Machine-learning estimates, not calculations

| Crystal | Space group | System | Method | Result |
|---|---|---|---|---|
| antiferrodistortive TiSrO₃ | - | v(Sr)–As(Ti) | ML-predicted HSE06 hybrid DFT | binding energy (isolated defects minus complex) for (As(Ti)-v(Sr))⁻¹ from As(Ti)⁺¹ + v(Sr)⁻² 0.08 eV |
| alpha-Al₂O₃ | - | Se(O)–F(O) | ML-predicted HSE06 hybrid DFT | binding energy (isolated defects minus complex) for (F(O)-Se(O))⁺² from F(O)⁺¹ + Se(O)⁺¹ -0.1 eV |
| diamond cubic Si | Fd3̄m, cubic | Mnᵢ–In(Si) | surrogate HSE06 hybrid DFT | binding energy (isolated defects minus complex) for (In(Si)-Mnᵢ)⁺¹ from In(Si)⁻¹ + Mnᵢ⁺² 1.15 eV |
| sinoite (Si₂N₂O) | - | Mo(Si)–Al(Si) | surrogate HSE06 hybrid DFT | binding energy (isolated defects minus complex) for neutral defects 2.49 eV |
| h-BN | P63/mmc | C on N's site next to P on N's site | estimated HSE06 hybrid DFT | binding energy (isolated defects minus complex) for (C(N)-P(N))⁺² from C(N)⁺¹ + P(N)⁺¹ 1.16 eV |
| wurtzite GaN | P6₃mc, hexagonal | Fᵢ–Cl(N) | surrogate HSE06 hybrid DFT | binding energy (isolated defects minus complex) for (Cl(N)-Fᵢ)⁺¹ from Cl(N)⁺² + Fᵢ⁻¹ 1.39 eV |
| β-Si₃N₄ | P6₃/m, hexagonal | Naᵢ–Cd(Si) | estimated HSE06 hybrid DFT | binding energy (isolated defects minus complex) for neutral defects 5.46 eV |
| hafnon (HfSiO₄) | - | Zn(Hf)–Mg(Hf) | ML-estimated HSE06 hybrid DFT | binding energy (isolated defects minus complex) for (Mg(Hf)-Zn(Hf))⁺¹ from Mg(Hf)⁺¹ + Zn(Hf)⁰ 0.75 eV |
| m-ZrO₂ | - | v(Zr)–Sr(Zr) | estimated HSE06 hybrid DFT | binding energy (isolated defects minus complex) for n-type limit, EF = Ec -0.84 eV |
| β-Ga₂O₃ | - | P(Ga)–Fe(Ga) | ML-predicted HSE06 hybrid DFT | binding energy (isolated defects minus complex) for neutral defects 0.42 eV |
| monoclinic HfO₂ | P2₁/c, monoclinic | Oᵢ–P(O) | ML-HSE06 hybrid DFT | binding energy (isolated defects minus complex) for EF = Ev + Eg/2 2.78 eV |
| cubic InP | F4̄3m, cubic | Sn(In)–Ca(In) | ML-estimated HSE06 hybrid DFT | binding energy (isolated defects minus complex) for (Ca(In)-Sn(In))⁰ from Ca(In)⁻¹ + Sn(In)⁺¹ 0.3 eV |
| α-quartz SiO2 | P3221 | Be on Si's site next to interstitial N | ML-predicted HSE06 hybrid DFT | binding energy (isolated defects minus complex) for (Be(Si)-Nᵢ)⁻¹ from Be(Si)⁻¹ + Nᵢ⁰ 3.42 eV |
| bixbyite In₂O₃ | Ia3̄, cubic | Zr(In)–Na(In) | surrogate HSE06 hybrid DFT | binding energy (isolated defects minus complex) for (Na(In)-Zr(In))⁻¹ from Na(In)⁻² + Zr(In)⁺¹ 1.02 eV |
| HfZrO4 | Pc | C on O's site next to Ge on Hf's site, an ordered alloy | ML-HSE06 hybrid DFT | binding energy (isolated defects minus complex) for neutral defects 1.75 eV |
| rhombohedral AlLaO₃ | - | Ta(La)–Sn(La) | ML-estimated HSE06 hybrid DFT | binding energy (isolated defects minus complex) for (Sn(La)-Ta(La))⁻³ from Sn(La)⁻¹ + Ta(La)⁻² 0.2 eV |